Estimates, from a fitted model

# ML-estimated bulk modulus K [GPa]; ML-estimated enthalpy of formation ΔH_f [eV/atom]; ML-estimated shear modulus [GPa]
ZnPbO3 is 155 -1.3 44.0
Ir7Co is 333 0.02 199
ZnTe2 is 47.3 -0.34 21.9
MgSb2WO9 is 149 -2.0 86
Bi6Co2Se2O9 is 62 -1.1 29.3
VSe1.84S0.16 (space group P-3m1) is 48.9 -0.79 20.5
MnGaIr is 162 -0.41 67
EuGe2Rh2 is 91 -0.9 52
As1.84P0.16O3 is 21.4 -1.4 14.7
Na2Zr3OF12 is 68 -3.8 32.3
Mn1.3Al0.7 is 140 -0.22 93
Sr0.1Ba1.9FeReO6 is 153 -2.4 59
Gd2Si4CN6 (space group P2_1/c) is 159 -1.4 106
WTiO2 is 234 -2.1 103
V0.03Nb0.97C0.98 is 299 -0.71 203
Cs2SeBr6 (space group Fm-3m) is 14.0 -1.1 7.1